Machine-learning estimates, not calculations

w-AlN, iron–strontium complex (Fe_Al–Sr_Al) / ML-hybrid DFT (HSE06) (remark: shallow levels aren't counted) / E(−/2−) - E_VBM 3.98 eV
Si-I, bismuth–cobalt complex (Bi_Si–Coᵢ) / ML-hybrid DFT (HSE06) (remark: shallow levels aren't counted) / E(2+/+) - E_VBM 0.71 eV
o-HfO₂ (Pca2₁, No. 29), aluminum–vacancy complex (Al_Hf–Vac_Hf) / surrogate hybrid DFT (HSE06) (remark: shallow levels aren't counted) / E(−/2−) - E_VBM 1.95 eV
HfZrO4 (Pc), Ga on Hf's site next to Ti on Zr's site, an ordered alloy / surrogate hybrid DFT (HSE06) (remark: shallow levels aren't counted) / E(0/−) - E_VBM 0.87 eV
4H-SiC, phosphorus–vacancy complex (P_C–Vac_Si) / ML-estimated hybrid DFT (HSE06) (remark: shallow levels aren't counted) / E(2−/3−) - E_VBM 2.78 eV
anatase (TiO₂), lithium–nickel complex (Liᵢ–Niᵢ) / surrogate hybrid DFT (HSE06) (remark: shallow levels aren't counted) / E(3+/2+) - E_VBM 2.37 eV
alpha-Al₂O₃, zirconium–beryllium complex (Zr_Al–Beᵢ) / estimated hybrid DFT (HSE06) (remark: shallow levels aren't counted) / E(3+/+) - E_VBM 4.79 eV
α-quartz SiO₂, silver–nitrogen complex (Ag_Si–N_O) / surrogate hybrid DFT (HSE06) (remark: shallow levels aren't counted) / E(+/0) - E_VBM 2 eV